# ML estimates for known or invented materials (not first-principles results)

At the ML-r2SCAN+rVV10 level, the (012) surface of CaPt2OBi in P21/m shows a work function of 4.06 eV.
According to ML-r2SCAN+rVV10, the MnCu₂Y₂ (1 0 1) surface in Cmmm, No. 65 has a work function of 3.44 eV.